Neural-network predictions for real and hypothetical materials:

ML-r2SCAN+rVV10 predicts that As3GeHg3RbSe12Zn3 (R3) (temperature: 300) has a mean lattice thermal conductivity with one isotope of each element at 300 K by the Boltzmann equation in r2SCAN of 0.35 W/(m K).
ML-DFT-r2SCAN predicts that N3WY (R3c) has a mean lattice thermal conductivity with one isotope of each element at 300 K by the Boltzmann equation in r2SCAN of 8.0 W/(m K).
ML-DFT-r2SCAN gives BiMgSe3 (R3) a mean lattice thermal conductivity with one isotope of each element at 300 K by the Boltzmann equation in r2SCAN of 1.28 W/(m K).
ML-r2SCAN+U gives MnO3Pt (Cmcm) (300 K) an isotopically pure lattice thermal conductivity of 13.9 W/(m K).
ML-DFT-r2SCAN predicts that As2GaLiS2SiZn (P-42_1m) has a mean lattice thermal conductivity with one isotope of each element at 300 K by the Boltzmann equation in r2SCAN of 14.9 W/(m K).
ML-r2SCAN+rVV10 predicts that Rb3Ba2Sr2Ca2Sb2P3 (Cmc21) (at 300 K) has an isotopically pure lattice thermal conductivity of 0.83 W/(m K).
ML-DFT-r2SCAN predicts that BaGa2Te4 (I-4) has a mean lattice thermal conductivity with one isotope of each element at 300 K by the Boltzmann equation in r2SCAN of 0.91 W/(m K).
ML-DFT-r2SCAN gives Tl2TeO6 (P321) (temperature: 300) a mean lattice thermal conductivity with one isotope of each element at 300 K by the Boltzmann equation in r2SCAN of 3.8 W/(m K).
ML-DFT-r2SCAN gives Pr6UO12 (R-3) (at 300 K) an isotopically pure lattice thermal conductivity of 4.8 W/(m K).
ML-DFT-r2SCAN predicts that Na2S6Sc2Zr (C2/m) (300 K) has an isotopically pure lattice thermal conductivity of 2.92 W/(m K).
ML-DFT-r2SCAN predicts that HgZn3Te4 (P-43m) (temperature: 300) has a mean lattice thermal conductivity with one isotope of each element at 300 K by the Boltzmann equation in r2SCAN of 3.22 W/(m K).
ML-DFT-r2SCAN gives GeO3Sr2 (Pbca) (300 K) an isotopically pure lattice thermal conductivity of 2.85 W/(m K).
ML-r2SCAN+rVV10 gives Ga3In3Sr2Te10 (P6_3/mmc) a mean lattice thermal conductivity with one isotope of each element at 300 K by the Boltzmann equation in r2SCAN of 0.79 W/(m K).
ML-DFT-r2SCAN gives Mg6N2PSb (Fm-3m) (300 K) an isotopically pure lattice thermal conductivity of 5.9 W/(m K).
ML-DFT-r2SCAN predicts that Al4Ca7O20Pd4Sr (Pca2_1) (300 K) has an isotopically pure lattice thermal conductivity of 2.65 W/(m K).
ML-r2SCAN+rVV10 gives InTe3Y (Cc) (300 K) an isotopically pure lattice thermal conductivity of 0.98 W/(m K).
ML-DFT-r2SCAN predicts that pyrochlore samarium stannate (300 K) has an isotopically pure lattice thermal conductivity of 5.1 W/(m K).
ML-DFT-r2SCAN gives AlAs5Ba2GeSi (Fdd2) a mean lattice thermal conductivity with one isotope of each element at 300 K by the Boltzmann equation in r2SCAN of 1.25 W/(m K).
ML-DFT-r2SCAN predicts that CdF14PdTi2 (R-3) (300 K) has an isotopically pure lattice thermal conductivity of 1.74 W/(m K).
ML-r2SCAN+rVV10 predicts that AsMg2P3Pb2 (C2) has a mean lattice thermal conductivity with one isotope of each element at 300 K by the Boltzmann equation in r2SCAN of 8.5 W/(m K).
ML-r2SCAN+rVV10 gives As2CaSr2 (Ibam) a mean lattice thermal conductivity with one isotope of each element at 300 K by the Boltzmann equation in r2SCAN of 1.53 W/(m K).
ML-r2SCAN+rVV10 predicts that As2BaGa2 (P2_1/c) (300 K) has an isotopically pure lattice thermal conductivity of 2.42 W/(m K).
ML-DFT-r2SCAN predicts that TaPtGa (F-43m) (temperature: 300) has a mean lattice thermal conductivity with one isotope of each element at 300 K by the Boltzmann equation in r2SCAN of 33 W/(m K).
ML-r2SCAN+rVV10 predicts that Al16Ba3O32Ti3 (R-3) (temperature: 300) has a mean lattice thermal conductivity with one isotope of each element at 300 K by the Boltzmann equation in r2SCAN of 7.2 W/(m K).